Estimates from a network trained on simulations for known or invented materials (not calculations)

With ML-DD-r2SCANH with spin-orbit coupling, we obtain for Sr2Sn3S8 (C2/m, no. 12) a smallest vertical gap relative to the band gap Eg, both from DD-r2SCANH of 0.221 eV.